formula  symmetry  system  theory  ionization potential (IP) [eV]
potassium uranium sulfide (KUS3)  #63  (310) surface  ML-DFT-r2SCAN  5.1
beryllium chromium oxide (BeCr2O4)  #227  (100) surface  ML-DFT-r2SCAN  4.9
EuMgAlPN4  #7  (010) surface  ML-DFT-r2SCAN  2.2
CdCoS2  P-4m2  (001) surface  ML-DFT-r2SCAN  5.1
Ba2Sr3Cd3Co2Te10O30  #6  (001) surface  ML-DFT-r2SCAN  4.8
CuHgSiPTe2  C2221  (021) surface  ML-DFT-r2SCAN  5.0
lanthanum gallium oxide (LaGaO3)  #36  (110) surface  ML-r2SCAN+rVV10  5.8
InBSe2  I-42d  (110) surface  ML-r2SCAN+rVV10  5.0
calcium tantalum oxide (CaTa2O4)  #57  (001) surface  ML-DFT-r2SCAN  2.5
barium gadolinium tantalum oxide (Ba2GdTaO6)  #225  (331) surface  ML-DFT-r2SCAN  4.6
rubidium barium niobium oxide (RbBa2Nb3O10)  #123  (001) surface  ML-DFT-r2SCAN  4.6
RaSi7N10  #5  (101) surface  ML-DFT-r2SCAN  5.1